compound, method, GB segregation free energy [eV]
F solute in Al at 500 K, ML-DFT-r2SCAN, -0.8